Output of a DFT surrogate for known or invented materials (not calculations):

interface of InxGa1−xAs (x = 0.5) with AlxGa1−xSb (x = 0.1875) grown on InP(001) by ML-HSE06 + spin-orbit coupling (remark: this method failed a lab check) => conduction band offset ΔE_c (positive if lower in In0.5Ga0.5As) 0.87 eV
interface of InAs1−xPx (x = 0.625) with Zn0.125Mg0.875S0.875Se0.125 grown on InP(001) by ML-HSE06 + spin-orbit coupling (remark: this method failed a lab check) => conduction band offset ΔE_c (positive if lower in InAs0.375P0.625) 1.00 eV
interface of GaAs1−xPx (x = 0.9375) with GaAs grown on In0.0625Ga0.9375P(001) by ML-HSE06 + spin-orbit coupling (remark: this method failed a lab check) => conduction band offset ΔE_c (positive if lower in GaAs0.0625P0.9375) -0.07 eV
Hg0.3125Zn0.4375Mg0.25S/GaP0.5Sb0.5 on In0.5625Ga0.4375P(110) by ML-HSE06 + spin-orbit coupling (remark: this method failed a lab check) => conduction band offset ΔE_c (positive if lower in Hg0.3125Zn0.4375Mg0.25S) 0.61 eV
AlAs0.9375P0.0625/ZnS0.0625Se0.375Te0.5625 on Ge(110) by ML-HSE06 + spin-orbit coupling (remark: this method failed a lab check) => conduction band offset ΔE_c (positive if lower in AlAs0.9375P0.0625) 0.25 eV
interface of In0.375Al0.4375Ga0.1875P with AlSb grown on AlAs(110) by ML-HSE06 + spin-orbit coupling (remark: this method failed a lab check) => conduction band offset ΔE_c (positive if lower in In0.375Al0.4375Ga0.1875P) -0.31 eV
interface of AlxGa1−xAs (x = 0.8125) with Al0.625Ga0.375As0.875Sb0.125 grown on Al0.5625Ga0.4375As(110) by ML-HSE06 + spin-orbit coupling (remark: this method failed a lab check) => conduction band offset ΔE_c (positive if lower in Al0.8125Ga0.1875As) 0.01 eV
In0.375Al0.0625Ga0.5625As/Al0.375Ga0.625As0.5625Sb0.4375 on Si0.25Ge0.75(001) by ML-HSE06 + spin-orbit coupling (remark: this method failed a lab check) => conduction band offset ΔE_c (positive if lower in In0.375Al0.0625Ga0.5625As) 0.56 eV
interface of In0.9375Al0.0625As0.875Sb0.125 with AlAs1−xSbx (x = 0.625) grown on GaSb(001) by ML-HSE06 + spin-orbit coupling (remark: this method failed a lab check) => conduction band offset ΔE_c (positive if lower in In0.9375Al0.0625As0.875Sb0.125) 1.06 eV
AlAs0.875P0.125/In0.0625Ga0.9375As0.875P0.125 on GaP(001) by ML-HSE06 + spin-orbit coupling (remark: this method failed a lab check) => conduction band offset ΔE_c (positive if lower in AlAs0.875P0.125) 0.41 eV
interface of In0.3125Ga0.6875As0.4375Sb0.5625 with AlAs1−xSbx (x = 0.875) grown on In0.625Al0.375As(001) by ML-HSE06 + spin-orbit coupling (remark: this method failed a lab check) => conduction band offset ΔE_c (positive if lower in In0.3125Ga0.6875As0.4375Sb0.5625) 0.58 eV
interface of InP with AlxGa1−xAs (x = 0.25) grown on InP(001) by ML-HSE06 + spin-orbit coupling (remark: this method failed a lab check) => conduction band offset ΔE_c (positive if lower in InP) 0.12 eV
interface of GaP1−xSbx (x = 0.5625) with Si1−xGex (x = 0.125) grown on Si0.875Sn0.125(001) by ML-HSE06 + spin-orbit coupling (remark: this method failed a lab check) => conduction band offset ΔE_c (positive if lower in GaP0.4375Sb0.5625) -0.72 eV
interface of InxGa1−xSb (x = 0.125) with In0.3125Al0.6875As0.6875Sb0.3125 grown on GaSb(001) by ML-HSE06 + spin-orbit coupling (remark: this method failed a lab check) => conduction band offset ΔE_c (positive if lower in In0.125Ga0.875Sb) 0.10 eV
interface of HgxCd1−xTe (x = 0.625) with CdxMg1−xTe (x = 0.5625) grown on CdTe(001) by ML-HSE06 + spin-orbit coupling (remark: this method failed a lab check) => conduction band offset ΔE_c (positive if lower in Hg0.625Cd0.375Te) 1.17 eV
interface of Hg0.375Cd0.0625Mg0.5625S with In0.6875Al0.25Ga0.0625As0.9375Sb0.0625 grown on InP(110) by ML-HSE06 + spin-orbit coupling (remark: this method failed a lab check) => conduction band offset ΔE_c (positive if lower in Hg0.375Cd0.0625Mg0.5625S) 0.12 eV